Approximate values from a learned model for known or invented materials:

Compound  Space group  System  Functional  Remark  Result
Zn3Al2Te6  C2/m  neutral Te vacancy, Te-rich  ML-r²SCAN+rVV10  -  E_f 2.39 eV
amorphous Si65Al31Y4 oxynitride with 8% N  -  -  an ML model of a learned potential  -  density 2.55 g/cc
interface between a-Hf0.7B0.3O1.85 and 4H-SiC  -  -  ML-r²SCAN with hybrid band edges  a learned potential made the glass; this method failed a lab check  conduction-band edge of the insulator above that of the semiconductor 1.25 eV
TiN(001) on SrO-ended SrTiO3(001) (cubic perovskite structure)  -  -  ML-r²SCAN+rVV10 with HSE06 band edges  -  Schottky barrier Φn 0.08 eV
Bi2MgO4  P-1  -  ML-DFT-r2SCAN  -  r2SCAN-calculated ε_inf 4.85
Cs2SnGeTe4  C2  (201) surface  ML-r²SCAN+rVV10  -  surface energy 0.21 J m-2
crystalline TaAlN2 on amorphous HfO2  -  -  ML-DFT-r2SCAN  a learned potential made the glass  ideal work of separation with unrelaxed surfaces 2.59 J m-2
BaPt2GaSn  P4/nmm  neutral vacancy on the Ba sublattice, Ba-rich  ML-DFT-r2SCAN  -  E_f 3.66 eV
hexagonal scandium diboride (10-11) on top of cubic potassium zinc fluoride (110)  -  -  ML-r²SCAN+rVV10 with HSE06 band edges  this method failed a lab check  Schottky barrier Φn 1.60 eV
Zr2TeSe3  Cc  -  ML-r²SCAN+rVV10  -  average electron effective mass 0.56 m0
Tl2CrO4  Pnma  (010) facet, from the bulk band edges  ML-DFT-r2SCAN  -  IP 6.47 eV
K2Mn2Si8O19  P1  at 300 K  ML-DFT-r2SCAN  -  monoisotopic lattice thermal conductivity 1.43 W/(m·K)
NiRe2O8  P2_13  Re-on-Ni antisite  ML-DFT-HSE06  further charges may be stable  (0/1-) CTL above the VBM 4.20 eV
MgGeSb2  I-42d  W on Sb's site  ML-r²SCAN+rVV10 with HSE06 band edges  further charges may be stable  (0/1-) CTL above the VBM 0.38 eV
hexagonal carbon(0001)/γ-Bi2MoO6(100) interface  -  -  ML-r²SCAN+rVV10  this method failed a lab check  ideal work of separation 0.29 J m-2
Na15Li3Pr2Ge2B18O38  C2/c  -  ML-DFT-HSE06  4f levels left out  estimated VBM–CBM gap 4.50 eV
RhPb on β-Ga2O3(100)  -  -  ML-DFT-r2SCAN  -  interface energy 1.04 J m-2
CdGaBiS  R3m  -  ML-DFT-HSE06  without LO-TO splitting  highest Γ-point phonon frequency 294 cm^-1
K2SO3  P-3m1  -  ML-DFT-r2SCAN  -  compression modulus 31.6 GPa
AuGa  P2_13  (110) facet  ML-DFT-r2SCAN  -  surface energy 0.65 J m-2
CuAg  Pm-3m  (110) facet  ML-DFT-r2SCAN  -  workfunction 4.53 eV
In0.6875Ga0.3125As/GaAs0.75Sb0.25 on In0.8125Ga0.1875As(001)  -  -  ML-HSE06 + spin-orbit coupling  this method failed a lab check  conduction-band edge of the second layer above that of the first layer 0.30 eV
rhombohedral cadmium cyanamide (11-20)/cubic strontium selenide (100) interface  -  -  ML-r²SCAN+rVV10  this method failed a lab check  ideal work of separation 0.64 J m-2
single-layer molybdenum disulfide/Ti2CCl2  -  -  ML-r²SCAN+rVV10  -  work of separation without relaxation 0.30 J m-2
Ba3Pt2  R-3  (10-11) facet  an ML model of the study of adsorption in HSE06+D4 (starting from r²SCAN's structures)  -  E_ads(S) from HSE06+D4 -2.71 eV
ErRuZn  Imma  -  ML-DFT-r2SCAN  4f levels left out  estimated VBM–CBM gap 0.00 eV
CuCN2  I-42d  -  ML-DFT-r2SCAN  -  r2SCAN-calculated ε_inf 5.75
P63mc ZnS(10-10) [4H polytype] on P21/c Ba3As14(001)  -  -  ML-r²SCAN+rVV10 with HSE06 band edges  -  valence-band edge of the film above that of the substrate -0.66 eV
lanthanum oxyorthosilicate (−101) covered by zinc(0001)  -  -  ML-r²SCAN+rVV10  this method failed a lab check  ideal work of separation 0.70 J m-2
amorphous Fe75P8Si17  -  -  ML-DFT-r2SCAN  a learned potential made the glass  density 6.91 g/cc
Cs2Te3  Cmc21  interstitial H  ML-r²SCAN+rVV10 with HSE06 band edges  further charges may be stable  (0/1-) CTL above the VBM 0.95 eV
glassy (SnO2)0.4(HfO2)0.3(ZnO)0.3  -  -  ML-r²SCAN+rVV10  a learned potential made the glass  density 7.33 g/cc